Predictions of a model fitted to DFT for real and hypothetical materials:

amorphous Ni75Al25 oxide
functional: ML-r2SCAN
remark: a learned potential made the glass
static dielectric constant: 11.2

N3La7 (Immm)
functional: ML-r2SCAN+rVV10
ħω_p: 2.68 eV